Estimates for ideal, clean interfaces

Calculations on the orthorhombic Pt2Ge3(100)/cubic BeS(111)A interface with surrogate r2SCAN+rVV10 (remark: this method failed a lab check: work of separation) yield a W_sep of 1.34 J/m2.
With surrogate r2SCAN+rVV10, we obtain for the fluorite-type HgF2(111)/hexagonal Al5C3N(0001) interface a W_sep of 1.97 J/m2.
Calculations on R-3m PdCoO2(0001) on P63/mmc SrCuAs(0001) with surrogate r2SCAN+rVV10 (remark: this method failed a lab check: work of separation) yield a W_sep of 2.61 J/m2.
Calculations on the body-centered tetragonal In(101)/anti-ThCr2Si2-type Gd2BiO2(001) interface with surrogate r2SCAN+rVV10 yield a W_sep of 1.71 J/m2.
With surrogate r2SCAN+rVV10, we obtain for the tetragonal Sn(110)/cubic LuS(100) interface a W_sep of 1.24 J/m2.
With surrogate r2SCAN+rVV10, we obtain for the orthorhombic CuTe(001)/rhombohedral ZrCl2(0001) interface (remark: this method failed a lab check: work of separation) a W_sep of 0.24 J/m2.
With surrogate r2SCAN+rVV10, we obtain for the TiSi2(001) [Cmcm]/AlB2-type ThNi2(10-10) interface a W_sep of 4.5 J/m2.
With surrogate r2SCAN+rVV10, we obtain for the anti-PbCl2-type Cs2S(001)/orthorhombic Bi2SiO5(100) interface a W_sep of 0.91 J/m2.
Calculations on the 1T-PtTe2(0001)/anti-Ruddlesden–Popper Ca4Bi2O(001) interface with surrogate r2SCAN+rVV10 (remark: this method failed a lab check: work of separation) yield a W_sep of 0.54 J/m2.
Calculations on the hexagonal Nb3Te4(10-10)/bcc Li(100) interface with surrogate r2SCAN+rVV10 yield a W_sep of 1.41 J/m2.
Calculations on the cubic LaSn3(111)/antifluorite Rh2P(111) interface with surrogate r2SCAN+rVV10 yield a W_sep of 2.42 J/m2.
Calculations on Fm-3m Th(111) on Pnma PtSi(100) with surrogate r2SCAN+rVV10 yield a W_sep of 3.68 J/m2.